Q: What does ML-r2SCAN with HSE06 band edges give for a Rh2Sb/GaN(10-10) stack (remark: this method failed a lab check)?
A: The electron barrier is 1.46 eV.

Q: What does ML-r2SCAN with HSE06 band edges give for Nb3Au2 on β-Ga2O3(100) (remark: this method failed a lab check)?
A: The electron barrier is 0.35 eV.

Q: What does ML-r2SCAN with HSE06 band edges give for a W5Si3/Si(001) stack (remark: this method failed a lab check)?
A: The electron barrier is 0.59 eV.

Q: What does ML-r2SCAN with HSE06 band edges give for a HfGa3/Si(001) stack (remark: this method failed a lab check)?
A: The electron barrier is 0.32 eV.

Task: estimate the ML-r2SCAN with HSE06 band edges result for a ZrB2/N-terminated diamond(001) stack (remark: this method failed a lab check).
Answer: electron barrier 3.44 eV

Q: What does ML-r2SCAN with HSE06 band edges give for NiAs2 on 4H-SiC(0001) (remark: this method failed a lab check)?
A: The electron barrier is 1.21 eV.

Task: estimate the ML-r2SCAN with HSE06 band edges result for a Zr5Pb3/SiGe(110) stack (remark: this method failed a lab check).
Answer: electron barrier 0.56 eV

Q: What does ML-r2SCAN with HSE06 band edges give for a Pd/GaN(0001) stack (remark: this method failed a lab check)?
A: The electron barrier is 1.47 eV.

Q: What does ML-r2SCAN with HSE06 band edges give for an YNi3/GaN(0001) stack (remark: this method failed a lab check)?
A: The electron barrier is 1.20 eV.

Q: What does ML-r2SCAN with HSE06 band edges give for Ag3Sb on 6H-SiC(0001) (remark: this method failed a lab check)?
A: The electron barrier is 1.13 eV.

Task: estimate the ML-r2SCAN with HSE06 band edges result for an YPt3/4H-SiC(000-1) stack (remark: this method failed a lab check).
Answer: electron barrier 1.17 eV

Q: What does ML-r2SCAN with HSE06 band edges give for a RhSn/In2AsP(110) stack (remark: this method failed a lab check)?
A: The electron barrier is -0.02 eV.

Task: estimate the ML-r2SCAN with HSE06 band edges result for a TaIr/ZnO(10-10) stack (remark: this method failed a lab check).
Answer: electron barrier -0.19 eV

Task: estimate the ML-r2SCAN with HSE06 band edges result for a NbO/Si(001) stack, with interfacial P (remark: this method failed a lab check).
Answer: electron barrier 0.40 eV

Q: What does ML-r2SCAN with HSE06 band edges give for a Fe2B/Si(001) stack, with interfacial Au (remark: this method failed a lab check)?
A: The electron barrier is 0.57 eV.

Q: What does ML-r2SCAN with HSE06 band edges give for FeGe on 4H-SiC(000-1) (remark: this method failed a lab check)?
A: The electron barrier is 1.40 eV.

Task: estimate the ML-r2SCAN with HSE06 band edges result for a HfRh/Si(001) stack, with interfacial Ga (remark: this method failed a lab check).
Answer: electron barrier 0.48 eV

Q: What does ML-r2SCAN with HSE06 band edges give for a ZrB12/AlGaSb2(001) stack (remark: this method failed a lab check)?
A: The electron barrier is 0.46 eV.

Q: What does ML-r2SCAN with HSE06 band edges give for a Sb/AlN(000-1) stack (remark: this method failed a lab check)?
A: The electron barrier is 2.95 eV.

Q: What does ML-r2SCAN with HSE06 band edges give for a TiC/Si(001) stack (remark: this method failed a lab check)?
A: The electron barrier is 0.31 eV.

Q: What does ML-r2SCAN with HSE06 band edges give for a CrGe/Si(001) stack (remark: this method failed a lab check)?
A: The electron barrier is 0.48 eV.

Task: estimate the ML-r2SCAN with HSE06 band edges result for La3Sn7 on AlN(0001) (remark: this method failed a lab check).
Answer: electron barrier 2.31 eV

Task: estimate the ML-r2SCAN with HSE06 band edges result for a Ni/ZnO(10-10) stack (remark: this method failed a lab check).
Answer: electron barrier 0.24 eV

Task: estimate the ML-r2SCAN with HSE06 band edges result for a MgIr2/α-Ga2O3(11-20) stack (remark: this method failed a lab check).
Answer: electron barrier 0.82 eV

Task: estimate the ML-r2SCAN with HSE06 band edges result for a VH2/F-terminated diamond(001) stack (remark: this method failed a lab check).
Answer: electron barrier 1.24 eV

Task: estimate the ML-r2SCAN with HSE06 band edges result for V3Ge on c-BN(110) (remark: this method failed a lab check).
Answer: electron barrier 3.10 eV

Task: estimate the ML-r2SCAN with HSE06 band edges result for a Ti2Ga/c-BN(001) stack (remark: this method failed a lab check).
Answer: electron barrier 2.94 eV

Q: What does ML-r2SCAN with HSE06 band edges give for YSn3 on AlN(000-1) (remark: this method failed a lab check)?
A: The electron barrier is 2.27 eV.

Task: estimate the ML-r2SCAN with HSE06 band edges result for RhGe on CdSe(10-10) (remark: this method failed a lab check).
Answer: electron barrier 0.04 eV

Q: What does ML-r2SCAN with HSE06 band edges give for a WB2/c-BN(001) stack (remark: this method failed a lab check)?
A: The electron barrier is 2.70 eV.

Task: estimate the ML-r2SCAN with HSE06 band edges result for an ErSi/ZnO(10-10) stack (remark: this method failed a lab check; 4f levels left out).
Answer: electron barrier -0.31 eV

Q: What does ML-r2SCAN with HSE06 band edges give for TiSi2 on CdTe(001) (remark: this method failed a lab check)?
A: The electron barrier is 0.43 eV.